# Estimates from a network trained on simulations for possibly hypothetical materials (not calculations)

- GeMgY (P4/nmm, No. 129), (100) surface plane: ML-r²SCAN surface energy γ 1.14 J/m2
- Pnma Sn2S3(001) on Fd-3m Si(110): ML-r2SCAN+rVV10 (remark: this method failed a lab check) work of separation 1.15 J/m2
- TaNi2Ga/zinc oxide (0001) contact: ML-r2SCAN with HSE06 band edges (remark: this method failed a lab check) electron barrier height -0.74 eV
- AlPr3Sb (Pm-3m, No. 221): ML-r2SCAN+rVV10 (remark: 4f levels left out) estimated energy gap 0.00 eV
- As2MgSn (I-42d, No. 122), point defect V_{As}: ML-HSE06 (remark: further charges may be stable) (+/0) donor level above the valence band 0.50 eV
- β-Al0.5In0.5GaO3/β-Al1.5In0.5O3 interface on a (−201) β-Al0.5In0.25Ga1.25O3 substrate: an ML model of a dielectric-dependent hybrid with spin–orbit coupling (remark: this method failed a lab check) valence band offset ΔE_v (positive if lower in β-Al1.5In0.5O3) 0.48 eV
- film of hexagonal ruthenium(0001) on B1 magnesium oxide (100): ML-r2SCAN+rVV10 with HSE06 band edges (remark: this method failed a lab check) electron barrier height 3.60 eV
- Ba2Sn3O8 (C2/m), La on Ba's site: ML-HSE06 (remark: further charges may be stable) (+/0) donor level above the valence band 3.88 eV
- UGaAgPd3 (P-1): ML-r²SCAN unscreened plasma frequency 2.69 eV
- a-Ti0.8Y0.2O1.9 on top of 4H-SiC: ML-r2SCAN with hybrid band edges (remark: a learned potential made the glass; this method failed a lab check) conduction band offset (barrier for electrons) -0.41 eV
- melt-quenched amorphous Hf0.83Y0.17O1.92: ML-r2SCAN+rVV10 (remark: a learned potential made the glass) per-atom formation energy -3.77 eV atom⁻¹
- NTiZr2 (R-3m, No. 166), neutral point defect V_{N}, N-rich limit: ML-r²SCAN ΔE_f 4.33 eV
- CdNa2S4Sn (P21, No. 4): ML-r2SCAN+rVV10 E_form -0.94 eV atom⁻¹
- Co7Cs4Li4O24Si6 (C2/c, No. 15), (10-1) surface plane: ML-r²SCAN E_vac − E_VBM 3.71 eV
- Mg4MnSe5 (I-4, No. 82), point defect F_{Se}: ML-r2SCAN with HSE06 band edges (remark: further charges may be stable) (+/0) donor level above the valence band 2.60 eV
- Co2GaU (P21/m, No. 11), (10-1) surface plane: ML-r²SCAN surface energy γ 1.49 J/m2
- monolayer GaTe on RuAl(110): ML-r2SCAN+rVV10 with HSE06 band edges (remark: this method failed a lab check) electron barrier height 0.79 eV
- MgNaSe2 (P1, No. 1): ML-r²SCAN static dielectric constant κ 10.4
- Br40CaSr7Tl24 (I-4m2, No. 119), (101) surface plane: ML-r²SCAN surface energy γ 0.15 J/m2
- LuNiPb (P-62m, No. 189), (21-30) surface plane: ML-r²SCAN electron work function 3.76 eV
- GaSb/Hg0.125Cd0.875S0.4375Se0.5625 on InP(001): ML-HSE06 with spin–orbit coupling (remark: this method failed a lab check) valence band offset ΔE_v (positive if lower in Hg0.125Cd0.875S0.4375Se0.5625) 1.65 eV
- Li4O7P2 (C2/c, No. 15): ML-r2SCAN+U and HSE06 ε_inf 2.29
- K4O (P6/mmm, No. 191), (21-31) surface plane: ML-r2SCAN+rVV10 electron work function 2.16 eV
- FeVO4 (P-421m), (100) surface: ML-r²SCAN E_vac − E_VBM 7.40 eV